Approximate values from a learned model for materials that may not exist (not simulated directly).

Crystal & Symmetry & Functional & Hole effective mass [m₀] \\
\hline
CaGe2O4·Rb2O & P21/c & ML-r2SCAN+rVV10 & 3.1 \\
Nb$_{2}$Te$_{9}$ & P$\bar{1}$, #2 & ML-r2SCAN+rVV10 & 2.9 \\
AlCs$_{2}$LiSb$_{2}$ & Ibam, #72 & ML-r2SCAN+rVV10 & 0.8 \\
Ra2SO2(PO4)2 & C2/m & ML-r²SCAN & 6 \\
PoOI2 & P-3m1 & ML-r2SCAN+rVV10 & 1.2 \\
AsBiS$_{3}$ & P2$_{1}$, #4 & ML-r2SCAN+rVV10 & 1.2 \\
La2W2O7(TeO3)2 & P-1 & ML-r²SCAN & 5 \\
MoSe$_{10}$Si$_{6}$Te$_{3}$W & P2/c, #13 & ML-r2SCAN+rVV10 & 1.7 \\
Cl$_{6}$Fr$_{2}$Nb & P$\bar{1}$, #2 & ML-r²SCAN & 17 \\
Ac2GeBr2 & R-3m & ML-r2SCAN+rVV10 & 1.9 \\
AsGe$_{2}$MgP$_{3}$Zn & P1, #1 & ML-r2SCAN+rVV10 & 0.4 \\
Zn$_{2}$PbSrI$_{8}$ & Cm, No. 8 & ML-r²SCAN & 1.8 \\
RbAgBrF & P63mc & ML-r2SCAN+rVV10 & 2.5 \\
TaTe$_{4}$Tl$_{3}$ & P$\bar{4}$3m, #215 & ML-r2SCAN+rVV10 & 0.6 \\
Ba$_{2}$La$_{2}$Mg$_{6}$O$_{13}$Sr$_{2}$ & Fmm2, #42 & ML-r²SCAN & 2.4 \\
C$_{3}$Ga$_{3}$Ho & P6$_{3}$/mmc, #194 & ML-r²SCAN & 0.3 \\
BaCeNa$_{2}$Se$_{4}$ & P2/m, #10 & ML-r2SCAN+rVV10 & 1.6 \\
Ca$_{2}$Na$_{3}$O$_{6}$Pu & C2/m, #12 & ML-r²SCAN & 17 \\
Rb$_{2}$Se$_{4}$SrU & P2/m, #10 & ML-r2SCAN+rVV10 & 1.9 \\
AgMoO$_{6}$Sb & P$\bar{3}$1c, #163 & ML-r²SCAN & 1.3 \\
As$_{7}$Ge$_{4}$Sb & Pmc2$_{1}$, #26 & ML-r2SCAN+rVV10 & 0.5 \\
KNa$_{3}$PaSe$_{6}$Y & P1, #1 & ML-r2SCAN+rVV10 & 2.3 \\
Br$_{6}$FrMo & Ima2, #46 & ML-r2SCAN+U+rVV10 & 2.8 \\
CaGa$_{2}$Te$_{4}$ & Cccm, #66 & ML-r2SCAN+rVV10 & 0.5 \\